These calculated values have been blurred a little, so none is exact.

System: the rhombohedral AgScO$_2$ (0001)/rhombohedral NaErS$_2$ (10$\bar{1}$4) interface; functional: approximate r2SCAN+rVV10; work of separation: 1.7 J/m².
Question: For the tetragonal La$_2$O$_2$Te (101)/tetragonal HfO$_2$ (101) interface, what is the work of separation in approximate r2SCAN+rVV10? Answer: about 1.3 J/m².
Evaluating the work of separation for the tetragonal Sn (110)/hexagonal MoS$_2$ (0001) interface (remark: this method failed a lab check: work of separation) with approximate r2SCAN+rVV10 gives 0.56 J/m².
If you need the work of separation for the monoclinic LaNbO$_4$ (22$\bar{1}$)/tetragonal SrMoO$_4$ (112) interface, approximate r2SCAN+rVV10 gives 1.55 J/m².
The table lists the approximate r2SCAN+rVV10 work of separation for the cubic LaMg$_3$ (110)/hexagonal Ru$_7$B$_3$ (11$\bar{2}$0) interface as about 3.93 J/m².
The work of separation obtained with approximate r2SCAN+rVV10 for the hexagonal Ti$_3$Se$_4$ (10$\bar{1}$0)/cubic ScAl$_3$ (110) interface is 1.6 J/m².
Modelling the tetragonal CoSn$_2$ (100)/cubic CoSi$_2$ (111) interface with approximate r2SCAN+rVV10, one finds that the work of separation is 1.91 J/m².
Result for the monoclinic Ag$_2$ZnSiS$_4$ (010)/tetragonal Bi$_2$O$_2$Te (101) interface, approximate r2SCAN+rVV10 level, work of separation: 0.6 J/m².
Within the approximate r2SCAN+rVV10 approximation, the work of separation for the TaFeTe$_3$ homobilayer (remark: this method failed a lab check: work of separation) takes the value about 0.09 J/m².
We consider P-3m1 BaMg2As2(0001) on Pnma La2TiO5(001), for which the approximate r2SCAN+rVV10 work of separation is 1.53 J/m².
For the orthorhombic Zn$_2$PN$_3$ (100)/orthorhombic Si$_2$N$_2$O (110) interface, the approximate r2SCAN+rVV10 work of separation is about 2.89 J/m².
Approximate r2SCAN+rVV10 work of separation for the tetragonal NbP (001)/cubic GaN (110) interface (remark: this method failed a lab check: work of separation): about 4.03 J/m².
Next is TiAl (101) deposited on C-terminated Ti$_3$AlC (001), where approximate r2SCAN+rVV10 puts the work of separation at about 3.2 J/m².
At the approximate r2SCAN+rVV10 level, the work of separation for RuAl (110) deposited on PtCoO$_2$ (01$\bar{1}$2) (remark: this method failed its lab check) is about 2.3 J/m².
The approximate r2SCAN+rVV10 work of separation for Rh(111) on LaInO3(001) (orthorhombic perovskite structure) (remark: this method failed a lab check: a work of adhesion's change between two substrates) is about 2.24 J/m².
The approximate r2SCAN+rVV10 work of separation for the hexagonal Pt$_2$Si$_3$ (0001)/orthorhombic Ni$_3$B (010) interface is 4.44 J/m².
This section concerns the cubic ZrIr$_3$ (111)/rhombohedral Ba$_3$V$_2$O$_8$ (0001) interface (remark: this method failed a lab check: work of separation), whose work of separation in approximate r2SCAN+rVV10 is about 1.03 J/m².
